Values estimated by a neural network for real and hypothetical materials

Calculations on Mo₂O₄(Nb₂O₇) in Pnma with ML-DFT-r2SCAN (remark: without LO-TO splitting) yield a highest phonon wavenumber at q = 0 (without LO–TO splitting) of 1052 cm^-1.

Calculations on Sc₄Ti₂O in I4/mmm with ML-DFT-r2SCAN (remark: without LO-TO splitting) yield a highest phonon wavenumber at q = 0 (without LO–TO splitting) of 395 cm^-1.

With ML-r2SCAN+U, we obtain for MnSc2GaO6 in P21/c (remark: without LO-TO splitting) a highest phonon wavenumber at q = 0 (without LO–TO splitting) of 690 cm^-1.

With ML-DFT-r2SCAN, we obtain for Cs₃PO₃F₂ in Fmm2 (remark: without LO-TO splitting) a highest phonon wavenumber at q = 0 (without LO–TO splitting) of 1065 cm^-1.

Calculations on LaNb₄S₈ in P6₃/mmc with ML-r2SCAN+rVV10 (remark: without LO-TO splitting) yield a highest phonon wavenumber at q = 0 (without LO–TO splitting) of 415 cm^-1.

Calculations on PrCdSbO in P4/nmm with ML-DFT-r2SCAN (remark: without LO-TO splitting) yield a highest phonon wavenumber at q = 0 (without LO–TO splitting) of 404 cm^-1.

With ML-DFT-r2SCAN, we obtain for Sr₂Mn₂OSe₂F₂ in I4/mmm (remark: without LO-TO splitting) a highest phonon wavenumber at q = 0 (without LO–TO splitting) of 408 cm^-1.

With ML-DFT-r2SCAN, we obtain for magnesium sulphite in P2₁/m (remark: without LO-TO splitting) a highest phonon wavenumber at q = 0 (without LO–TO splitting) of 1038 cm^-1.

Calculations on KPOF₄ in P2₁/c with ML-DFT-r2SCAN (remark: without LO-TO splitting) yield a highest phonon wavenumber at q = 0 (without LO–TO splitting) of 1102 cm^-1.

With ML-DFT-r2SCAN, we obtain for Cu₂MoO₅ in P4₂/ncm (remark: without LO-TO splitting) a highest phonon wavenumber at q = 0 (without LO–TO splitting) of 944 cm^-1.

Calculations on SrMg₈N₁₆ in P-1 with ML-r2SCAN+U (remark: without LO-TO splitting) yield a highest phonon wavenumber at q = 0 (without LO–TO splitting) of 1874 cm^-1.

Calculations on KEuMo2O8 in P-1 with ML-DFT-r2SCAN (remark: without LO-TO splitting) yield a highest phonon wavenumber at q = 0 (without LO–TO splitting) of 945 cm^-1.

With ML-DFT-r2SCAN, we obtain for Sr₁₁CdV₂₄O₇₂ in Pm (remark: without LO-TO splitting) a highest phonon wavenumber at q = 0 (without LO–TO splitting) of 1020 cm^-1.

Calculations on Sr₅NbAs₅ in Pbcm with ML-DFT-r2SCAN (remark: without LO-TO splitting) yield a highest phonon wavenumber at q = 0 (without LO–TO splitting) of 290 cm^-1.

With ML-DFT-r2SCAN, we obtain for MgCrGaO₄ in R3m (remark: without LO-TO splitting) a highest phonon wavenumber at q = 0 (without LO–TO splitting) of 698 cm^-1.

Calculations on yttrium oxide bromide in P4/nmm with ML-DFT-r2SCAN (remark: without LO-TO splitting) yield a highest phonon wavenumber at q = 0 (without LO–TO splitting) of 534 cm^-1.